Values estimated by a neural network for materials that may not exist

When the KxAg1−xSbO3 (x = 0.5)/KTaxNb1−xO3 (x = 0.25) heterojunction (substrate: SrZr0.25Hf0.75O3(001)) is calculated with an ML model of a dielectric-dependent hybrid + SOC (remark: this method failed a lab check), the E_c(KTa0.25Nb0.75O3) - E_c(K0.5Ag0.5SbO3) is 1.43 eV.

When β-Al0.25In0.25Ga1.5O3/β-Al0.5Ga1.5O3 on β-Al1.25In0.25Ga0.5O3(001) is calculated with an ML model of a dielectric-dependent hybrid + SOC (remark: this method failed a lab check), the E_c(β-Al0.5Ga1.5O3) - E_c(β-Al0.25In0.25Ga1.5O3) is 0.42 eV.

When β-Al0.75Ga1.25O3/β-AlIn0.5Ga0.5O3 on β-Al1.5Ga0.5O3(−201) is calculated with an ML model of a dielectric-dependent hybrid + SOC (remark: this method failed a lab check), the E_c(β-AlIn0.5Ga0.5O3) - E_c(β-Al0.75Ga1.25O3) is -0.50 eV.

When the β-(AlxIn1−x)2O3 (x = 0.75)/β-(AlxGa1−x)2O3 (x = 0.375) heterojunction (substrate: β-Al0.5Ga1.5O3(001)) is calculated with an ML model of a dielectric-dependent hybrid + SOC (remark: this method failed a lab check), the E_c(β-Al0.75Ga1.25O3) - E_c(β-Al1.5In0.5O3) is -0.12 eV.

When BaSnO3/Sr0.5Pb0.5HfO3 on SrTiO3(001) is calculated with an ML model of a dielectric-dependent hybrid + SOC (remark: this method failed a lab check), the E_c(Sr0.5Pb0.5HfO3) - E_c(BaSnO3) is 1.82 eV.

We ran an ML model of a dielectric-dependent hybrid + SOC on the KTaxSb1−xO3 (x = 0.5)/KTaO3 heterojunction (substrate: LaSc0.25In0.75O3(001)) (remark: this method failed a lab check) and found that its E_c(KTaO3) - E_c(KTa0.5Sb0.5O3) is -0.61 eV.

We ran an ML model of a dielectric-dependent hybrid + SOC on the KNbxSb1−xO3 (x = 0.5)/Ba0.5Sr0.5Hf0.25Ti0.75O3 heterojunction (substrate: CaZrO3(001)) (remark: this method failed a lab check) and found that its E_c(Ba0.5Sr0.5Hf0.25Ti0.75O3) - E_c(KNb0.5Sb0.5O3) is -0.46 eV.

When the LaxBi1−xLuO3 (x = 0.5)/PbZrO3 heterojunction (substrate: SrTiO3(001)) is calculated with an ML model of a dielectric-dependent hybrid + SOC (remark: this method failed a lab check), the E_c(PbZrO3) - E_c(La0.5Bi0.5LuO3) is -0.82 eV.

When the β-Ga2O3/β-(AlxGa1−x)2O3 (x = 0.75) heterojunction (substrate: β-Al1.5In0.25Ga0.25O3(001)) is calculated with an ML model of a dielectric-dependent hybrid + SOC (remark: this method failed a lab check), the E_c(β-Al1.5Ga0.5O3) - E_c(β-Ga2O3) is 1.35 eV.

We ran an ML model of a dielectric-dependent hybrid + SOC on the PbZrxTi1−xO3 (x = 0.75)/BaZrO3 heterojunction (substrate: PbZr0.75Ti0.25O3(001)) (remark: this method failed a lab check) and found that its E_c(BaZrO3) - E_c(PbZr0.75Ti0.25O3) is 0.91 eV.

We ran an ML model of a dielectric-dependent hybrid + SOC on the β-AlxIn1−xGaO3 (x = 0.5)/β-(AlxIn1−x)2O3 (x = 0.75) heterojunction (substrate: β-Al0.75In0.5Ga0.75O3(−201)) (remark: this method failed a lab check) and found that its E_c(β-Al1.5In0.5O3) - E_c(β-Al0.5In0.5GaO3) is 0.82 eV.

When the SrHfxTi1−xO3 (x = 0.5)/LaAlO3 heterojunction (substrate: PrScO3(001)) is calculated with an ML model of a dielectric-dependent hybrid + SOC (remark: this method failed a lab check), the E_c(LaAlO3) - E_c(SrHf0.5Ti0.5O3) is 0.70 eV.